Estimated by a model fitted to DFT

formula; space group; system; theory; remark; result
3C-silicon carbide; F-43m; hydrogen–germanium defect pair (Hᵢ–Ge_Si); surrogate DFT-HSE06; shallow levels aren't counted; trap level E_t − E_v (+/-) 1.85 eV
aluminum oxide; C2/m; migration of the As_O–V_O pair, θ-phase, 1+ charge state; ML-estimated DFT-HSE06; -; migration barrier 2.81 eV
zinc-blende SiGe; F-43m; As on Si's site next to interstitial N, an ordered alloy; ML-estimated DFT-HSE06; -; pair binding energy (As_Si• + Nᵢ′ ⇌ (As_Si–Nᵢ)×, energy released on pairing) 0.54 eV
wurtzite aluminum nitride; P6₃mc; tin–hafnium defect pair (Sn_Al–Hf_Al); estimated DFT-HSE06; shallow levels aren't counted; trap level E_t − E_v (2+/0) 3.67 eV
beryllium oxide; P6₃mc; Sᵢ migration, wurtzite, 2+ charge state; estimated DFT-HSE06; -; migration barrier 1.92 eV
HZO; Pc; oxygen–fluorine defect pair (O_Hf–F_O), an ordered alloy; surrogate DFT-HSE06; -; pair binding energy (F_O• + O_Hf′′ ⇌ (F_O–O_Hf)′, energy released on pairing) 1.16 eV
wurtzite GaN; P63mc; Ag on Ga's site next to Al on Ga's site; ML-predicted DFT-HSE06; -; pair binding energy (neutral defects, energy released on pairing) 0.07 eV
monoclinic zirconium dioxide; -; strontium–selenium defect pair (Sr_Zr–Se_O); surrogate DFT-HSE06; -; pair binding energy (Se_O•••• + Sr_Zr× ⇌ (Se_O–Sr_Zr)••••, energy released on pairing) 1.56 eV
h-boron nitride; P6₃/mmc; selenium–beryllium defect pair (Se_N–Be_B); surrogate DFT-HSE06; -; pair binding energy (Fermi energy at the valence band edge, energy released on pairing) 1.4 eV
zincite (zinc oxide); -; cobalt–aluminum defect pair (Coᵢ–Al_Zn); ML-DFT-HSE06; shallow levels aren't counted; trap level E_t − E_v (3+/2+) 0.74 eV
HfO2; Pca21; N on O's site next to interstitial F; ML-predicted DFT-HSE06; -; pair binding energy (neutral defects, energy released on pairing) 1.65 eV
low quartz (silica); -; potassium–rhenium defect pair (Kᵢ–Re_Si); surrogate DFT-HSE06; -; pair binding energy (neutral defects, energy released on pairing) 2.99 eV